{"compound": "Ca3Ge2O7", "space_group": "No. 36", "system": "for T = 300 K", "method": "ML-r2SCAN", "lattice thermal conductivity without isotope scattering [W/(m K)]": 5.1}
{"compound": "MgInAl2As3S", "space_group": "No. 6", "system": "temperature: 300", "method": "ML-r2SCAN", "mean κ_lat at room temperature with no phonon–isotope scattering (r2SCAN phonon BTE) [W/(m K)]": 15.5}
{"compound": "BaAgIn", "space_group": "No. 62", "method": "ML-r2SCAN+rVV10", "B0 [GPa]": 38.5}
{"compound": "Ag2Ga2Te3S", "space_group": "No. 5", "system": "Te-on-Ga antisite", "method": "ML-r2SCAN with HSE06 band edges", "remark": "further charges may be stable", "transition level ε(1-/0) measured from the VBM [eV]": 0.76}
{"compound": "P42/mnm MgF2(101) on P3121 BaZnO2(01-12)", "method": "ML-r2SCAN+rVV10", "remark": "this method failed a lab check", "ideal work of separation [J/m^2]": 1.21}
{"compound": "β-Al0.75Ga1.25O3/β-Al1.25In0.25Ga0.5O3 interface grown on β-AlGaO3(010)", "method": "an ML model of a dielectric-dependent hybrid + SOC", "remark": "this method failed a lab check", "valence-band offset (β-Al0.75Ga1.25O3 minus β-Al1.25In0.25Ga0.5O3) [eV]": 0.15}
{"compound": "C6HN2OS4", "space_group": "No. 43", "method": "ML-r2SCAN+rVV10", "estimated energy band gap [eV]": 0.20}
{"compound": "CsKGeC4N7", "space_group": "No. 4", "system": "N self-interstitial", "method": "ML-r2SCAN with HSE06 band edges", "remark": "further charges may be stable", "transition level ε(1-/0) measured from the VBM [eV]": 2.02}